PrP<sub>5</sub> (space group P2<sub>1</sub>/m), Pr<sub>P</sub>
functional: ML-r²SCAN with HSE06 band edges
remark: further charges may be stable; 4f levels left out
acceptor ionization energy (-1/0): 0.6 eV

SiAs4Te7 (space group P-3m1)
functional: ML-r²SCAN+rVV10
conduction-band effective mass: 0.18 m_0

In<sub>0.1875</sub>Al<sub>0.6875</sub>Ga<sub>0.125</sub>As<sub>0.5</sub>Sb<sub>0.5</sub>/In<sub>0.375</sub>Ga<sub>0.625</sub>As<sub>0.5</sub>Sb<sub>0.5</sub> interface on InP(110)
functional: ML-HSE06+SOC
remark: this method failed a lab check
conduction band lineup (In<sub>0.375</sub>Ga<sub>0.625</sub>As<sub>0.5</sub>Sb<sub>0.5</sub> measured from In<sub>0.1875</sub>Al<sub>0.6875</sub>Ga<sub>0.125</sub>As<sub>0.5</sub>Sb<sub>0.5</sub>): -0.5 eV

a-As<sub>0.3</sub>Se<sub>0.54</sub>S<sub>0.16</sub>
functional: ML-r²SCAN with HSE06's shift
remark: a learned potential made the glass; this method failed a lab check
predicted optical band gap (Tauc): 1.6 eV

Si5Bi4 (space group C2/m), (111) surface
functional: ML-r²SCAN+rVV10
surface energy per unit area: 0.4 J/m²

Yb<sub>3</sub>B<sub>5</sub>O<sub>12</sub> (space group Pmna), boron vacancy hopping, ion charge: 1, path: the easiest
functional: ML-HSE06 on a learned potential's paths
migration energy barrier: 2.0 eV

V10Mn (space group C2/m), (131) surface
functional: ML-r2SCAN
work function φ: 4.7 eV

Hf<sub>6</sub>VIn<sub>7</sub>Bi<sub>3</sub> (space group P-62m)
functional: ML-r2SCAN
remark: without LO-TO splitting
highest-frequency Γ mode without LO–TO splitting: 222 cm-1

MgZnCd<sub>2</sub>Te<sub>2</sub>Se<sub>4</sub>S<sub>3</sub> (space group Pmn2<sub>1</sub>)
functional: ML-r2SCAN
ΔH<sub>f</sub>: -0.6 eV atom⁻¹

SrHfTiFeN<sub>4</sub> (space group P-43m)
functional: ML-r2SCAN
plasma energy ħω_p: 1.4 eV

film of ZrAs on AlN(0001)
functional: ML-r2SCAN
energy per unit interface area: 2.0 J/m²

a-Zn<sub>0.52</sub>Ga<sub>0.37</sub>Nb<sub>0.11</sub>O<sub>1.35</sub>
functional: ML-r²SCAN+rVV10
remark: a learned potential made the glass
energy of formation ΔE<sub>f</sub>: -1.9 eV atom⁻¹